Machine-learning estimates, not calculations

hafnon (hafnium orthosilicate), phosphorus replacing silicon neighboring gallium replacing silicon by ML-estimated HSE06 (remark: shallow levels aren't counted) → ε(0/-2) − E$_v$ 5.95 eV